Approximate values: calculated results with some random noise added.

The approximate r2SCAN+rVV10 with HSE06 band edges result for the valence band discontinuity ΔEv (positive if higher in Ca3Ti2O7) of the Ruddlesden-Popper Ca3Ti2O7(100)/tetragonal AlGaAs2(001) [zincblende (100)] heterojunction is -2.7 eV.
System: P4/nmm TmOI(001) on P-4m2 InGaP2(100) [zincblende (110)] (remark: 4f levels left out); functional: approximate r2SCAN+rVV10 with HSE06 band edges; valence band discontinuity ΔEv (positive if higher in TmOI): about -1.1 eV.
This section concerns I-4 Cu2ZnSnS4(001) on Cmcm La3TaO7(100), whose valence band discontinuity ΔEv (positive if higher in Cu2ZnSnS4) in approximate r2SCAN+rVV10 with HSE06 band edges is 2.1 eV.
What does approximate r2SCAN+rVV10 with HSE06 band edges give for the valence band discontinuity ΔEv (positive if higher in SrSb2O6) of the trigonal strontium metaantimonate (11-20)/cubic calcium fluoride (110) heterojunction? about 1.77 eV.
The predicted valence band discontinuity ΔEv (positive if higher in SnO2) for P42/mnm SnO2(101) on P42/mnm TiO2(100), using approximate r2SCAN+rVV10 with HSE06 band edges, is about -0.11 eV.
System: P-4m2 InGaP2(112) [zincblende (110)] on Cmcm InI(111); functional: approximate r2SCAN+rVV10 with HSE06 band edges; valence band discontinuity ΔEv (positive if higher in InGaP2): -0.70 eV.
Estimated valence band discontinuity ΔEv (positive if higher in HfO2) for the tetragonal hafnium oxide (100)/hexagonal aluminum nitride (11-20) heterojunction (approximate r2SCAN+rVV10 with HSE06 band edges): -1.40 eV.
Here the valence band discontinuity ΔEv (positive if higher in BeS) for F-43m BeS(110) on Fm-3m CaF2(111) is given by approximate r2SCAN+rVV10 with HSE06 band edges as 4.46 eV.
